Rough figures, taken from calculations and perturbed at random.

The approximate r2SCAN result for the E_rel (lowest found at r = 4.9 Å, q = +1, zero at the nearest pair) of Al_Ga-Sn_In in InGaZnO4 (P2/m, ordered arrangement of the alloy atoms) is about 0.0 eV.
Using approximate HSE06, we find that the binding energy Eb for Mg_Al[-1] + H_i[+1] ⇌ (Mg_Al–H_i)[0] (positive if bound) for Mg on Al's site next to interstitial H in rhombohedral LaAlO3 (R-3c) is 0.33 eV.
As for Cd-doped Ta at 550 K, the solute segregation energy at the strongest trapping site with approximate r2SCAN comes out at about -0.3 eV.
Method: approximate r2SCAN; property: site energy when replacing nitrogen in the interior of GaN, with the main interface site taken as zero; structure: substitutional Se on the N site at the Al0.25Ga0.75N/GaN(0001) interface (2.85·10¹⁴ at./cm²); value: -0.03 eV.
Checked the approximate r2SCAN 3D migration energy Em (upper bound) for Co_i diffusion in ordered Hf0.5Zr0.5O2 (Pc, ordered ferroelectric, charge state +3) (remark: At the highest saddle the closed shell isn't the lowest electronic state; If the spin changes on the way, to 2 unpaired electrons, the barrier in r2SCAN in the smaller cell could be as low as 3.18 eV; If the spin changes on the way, to 4 unpaired electrons, the barrier in r2SCAN could be as low as 2.86 eV; If the spin changes on the way, to 4 unpaired electrons, the barrier in HSE06 could be as low as 2.88 eV) and got about 4.6 eV.
[approximate HSE06] The binding energy Eb for neutral defects (positive if bound) for Si_Ga-Zn_Ga in wurtzite GaN is about 3.0 eV.
In the case of Mg(OH)2 on SnS2 (remark: unreliable, as it has next to no gap), the conduction band discontinuity ΔEc (positive if higher in Mg(OH)2) from approximate r2SCAN+rVV10 with HSE06 band edges is about 3.73 eV.
In this work, the bulk-to-interface segregation energy ΔE_seg (In0.25Ga0.75N bulk reference) for substitutional Se on the N site at the In0.25Ga0.75N/GaN(0001) interface (0.95·10¹⁴ at./cm²) at the approximate r2SCAN level is -0.12 eV.
Evaluating the 3D migration barrier for Sc migration by the vacancy mechanism in TiO2 (P42/mnm, rutile, on Ti's site, paired with a vacancy of Ti, charge -5) (remark: The guest and the vacancy have formal charges of one sign, so they may repel, and be kept together only by the definition) with approximate r2SCAN gives about 1.76 eV.
In the case of Ru migration by the interstitial mechanism in InP (F-43m, zinc-blende, charge +1, unpaired electrons: 3) (remark: The search reached its limit of time before it had tried every likely hop, so a lower path is likelier than usual), the 3D migration barrier from approximate HSE06 is 0.28 eV.
This section concerns Fe migration by the interstitial mechanism in LaAlO3 (R-3c, rhombohedral, charge +3, unpaired electrons: 3), whose 3D migration energy Em (upper bound) in approximate r2SCAN is about 2.2 eV.
Question: For an orthorhombic Ag2SO4(011)/spinel ZnCr2O4(110) heterostructure, what is the conduction band discontinuity ΔEc (positive if higher in Ag2SO4) in approximate r2SCAN+rVV10 with HSE06 band edges? Answer: -1.67 eV.
Evaluating the valence band discontinuity ΔEv (positive if higher in In0.1875Al0.8125As) for Al0.8125In0.1875As/AlAs, (001) orientation, at the in-plane lattice constant of GaAs with approximate HSE06 with spin–orbit coupling gives 0.15 eV.
Approximate r2SCAN (VASP, relaxed) shift in the Schottky barrier for electrons for substitutional P on Si site 3 (4 Co and 2 Si neighbors) in layer 1 of the a-Co0.50Si0.50/Si interface (sample 2): about 0.0 eV.
For Si migration by the vacancy mechanism in Cu (Fm-3m, fcc, on Cu's site, paired with a vacancy of Cu), the approximate r2SCAN energy of the highest-lying transition state in which the impurity atom moves is 1.09 eV.
Result for monolayer GaS stacked on monolayer phosphorene (remark: this method failed a lab check: barrier for holes), approximate r2SCAN+rVV10 with HSE06 band edges level, valence band discontinuity ΔEv (positive if higher in phosphorene): 1.60 eV.
Approximate HSE06 (+1/-1) transition level above the valence band for Ga on Ge's site next to a vacancy of O in rutile GeO2 (P42/mnm): about 2.81 eV.
